Calculated results with some random noise added

Q: What does approximate HSE06 give for aluminum substituting for silicon adjacent to carbon substituting for nitrogen in β-Si₃N₄?
A: The binding energy of the complex (n-type limit, EF = Ec, positive = bound) is -1.05 eV.

Q: What does approximate HSE06 give for N on O's site next to Sb on Sn's site in rutile SnO2 (P42/mnm)?
A: The binding energy of the complex ((N_O-Sb_Sn)× from N_O′ + Sb_Sn•, positive = bound) is 0.7 eV.

Task: estimate the approximate HSE06 result for aluminum substituting for silicon adjacent to nitrogen substituting for carbon in 4H-SiC.
Answer: binding energy of the complex (neutral defects, positive = bound) 3.9 eV

Q: What does approximate HSE06 give for fluorine substituting for oxygen adjacent to magnesium substituting for hafnium in HfO₂ (Pca2₁) (remark: the host may rearrange around F_O–Mg_Hf(+2); a lower state of F_O–Mg_Hf(+2) may be missing; the host may rearrange around Mg_Hf(+1))?
A: The binding energy of the complex ((F_O-Mg_Hf)•• from F_O• + Mg_Hf•, positive = bound) is 0.35 eV.

Task: estimate the approximate HSE06 result for cadmium substituting for gallium adjacent to zinc substituting for gallium in wurtzite GaN (P6₃mc).
Answer: binding energy of the complex ((Cd_Ga-Zn_Ga)′′ from Cd_Ga′ + Zn_Ga′, positive = bound) -0.21 eV

Task: estimate the approximate HSE06 result for chlorine substituting for oxygen adjacent to fluorine substituting for oxygen in corundum (Al₂O₃) (remark: a lower state of Cl_O–F_O(+3) may be missing).
Answer: binding energy of the complex ((Cl_O-F_O)••• from Cl_O• + F_O• + h⁺, positive = bound) 0.39 eV

Task: estimate the approximate HSE06 result for beryllium substituting for aluminum adjacent to hafnium substituting for aluminum in wurtzite AlN (P6₃mc).
Answer: binding energy of the complex (neutral defects, positive = bound) 4.79 eV

Q: What does approximate HSE06 give for a substitutional arsenic dopant adjacent to a substitutional platinum dopant in c-Si?
A: The binding energy of the complex ((As_Si-Pt_Si)′ from As_Si• + Pt_Si′ + e⁻, positive = bound) is 0.68 eV.

Q: What does approximate HSE06 give for gallium substituting for magnesium adjacent to a magnesium monovacancy in rock salt MgO?
A: The binding energy of the complex ((Ga_Mg-V_Mg)× from Ga_Mg• + V_Mg′, positive = bound) is 0.69 eV.

Q: What does approximate HSE06 give for Sb on Ge's site next to Sb on Ge's site in rutile GeO2 (P42/mnm)?
A: The binding energy of the complex ((Sb_Ge-Sb_Ge)•• from Sb_Ge• + Sb_Ge•, positive = bound) is -0.65 eV.

Q: What does approximate HSE06 give for hafnium substituting for aluminum adjacent to a lanthanum monovacancy in rhombohedral LaAlO₃ (R3̄c)?
A: The binding energy of the complex (n-type limit, EF = Ec, positive = bound) is 1.1 eV.

Q: What does approximate HSE06 give for Mg on Hf's site next to Ta on Hf's site in HfZrO4 (Pc) (an ordered alloy) (remark: the host may rearrange around Mg_Hf–Ta_Hf(+2); the host may rearrange around Mg_Hf(+1); a lower state of Mg_Hf(+1) may be missing)?
A: The binding energy of the complex (Fermi level at the host's own trapped hole's level, positive = bound) is -0.31 eV.

Task: estimate the approximate HSE06 result for yttrium substituting for calcium adjacent to a calcium monovacancy in fluorite CaF₂ (remark: the host may rearrange around Y_Ca–v_Ca(+1); the host may rearrange around v_Ca(0)).
Answer: binding energy of the complex ((Y_Ca-V_Ca)• from Y_Ca• + V_Ca×, positive = bound) 0.36 eV

Q: What does approximate HSE06 give for carbon substituting for boron adjacent to a boron monovacancy in cubic BN (remark: v_B(-3) may not be converged)?
A: The binding energy of the complex ((C_B-V_B)′′ from C_B• + V_B′′′, positive = bound) is 1.79 eV.

Task: estimate the approximate HSE06 result for hafnium substituting for lanthanum adjacent to an oxygen monovacancy in hexagonal La₂O₃ (remark: a level of Hf_La(0) may be missing).
Answer: binding energy of the complex (neutral defects, positive = bound) 0.12 eV

Task: estimate the approximate HSE06 result for aluminum substituting for silicon adjacent to fluorine substituting for oxygen in hafnon (HfSiO₄).
Answer: binding energy of the complex (neutral defects, positive = bound) 6.56 eV

Task: estimate the approximate HSE06 result for C on O's site next to N on O's site in β-Ga2O3 (C2/m).
Answer: binding energy of the complex ((C_O-N_O)••• from C_O••• + N_O×, positive = bound) 2.8 eV

Q: What does approximate HSE06 give for an oxygen divacancy in monoclinic ZrO₂?
A: The binding energy of the complex ((V_O-V_O)•••• from V_O•• + V_O••, positive = bound) is -0.55 eV.

Q: What does approximate HSE06 give for fluorine substituting for oxygen adjacent to fluorine in an interstitial position in InGaZnO₄ (P2/m) (long-range-ordered alloy) (remark: F_i can rearrange into a lower defect)?
A: The binding energy of the complex (neutral defects, positive = bound) is 2.87 eV.

Q: What does approximate HSE06 give for gallium substituting for cadmium adjacent to sodium substituting for cadmium in sphalerite-type CdTe?
A: The binding energy of the complex (neutral defects, positive = bound) is 1.54 eV.

Task: estimate the approximate HSE06 result for Mg on In's site next to Sn on In's site in bixbyite In2O3 (Ia-3).
Answer: binding energy of the complex (neutral defects, positive = bound) 1.81 eV

Q: What does approximate HSE06 give for carbon substituting for oxygen adjacent to gallium substituting for silicon in low quartz (SiO₂) (remark: C_O–Ga_Si(+3) can rearrange into a lower defect; C_O–Ga_Si(+3) may not be converged; C_O–Ga_Si can rearrange into a lower defect; the host may rearrange around C_O–Ga_Si(+3))?
A: The binding energy of the complex ((C_O-Ga_Si)••• from C_O•• + Ga_Si•, positive = bound) is 6.13 eV.

Q: What does approximate HSE06 give for beryllium substituting for aluminum adjacent to oxygen substituting for arsenic in B3 AlAs?
A: The binding energy of the complex (p-type limit, EF = Ev, positive = bound) is 0.81 eV.

Task: estimate the approximate HSE06 result for a substitutional boron dopant adjacent to hydrogen in an interstitial position in diamond-cubic Ge.
Answer: binding energy of the complex (n-type limit, EF = Ec, positive = bound) 0.58 eV